Crystal & Functional & Remark & Result \\
\hline
a-SiO2/a-HfO2 interface with In–Sn oxide interlayer (cation ratio 50:50) & ML-r2SCAN & a learned potential made the glass; this method failed a lab check; the HfO2 is largely crystalline & ΔV_th -0.083 V \\
amorphous As77Al23 oxide & an ML model of a learned potential & - & specific mass 3.31 g/cm3 \\